Learned estimates of DFT results (not calculations):

Formula & Symmetry & Case & Method & CBM depth below vacuum [eV] \\
\hline
Bi4TeS5 & C2/m & (11-2) surface, from the bulk band edges & ML-r2SCAN+rVV10 & 4.70 \\
BaCa$_{2}$P$_{2}$ & P$\bar{3}$m1 & (10$\bar{1}$1) surface, from the bulk band edges & ML-r2SCAN+rVV10 & 1.60 \\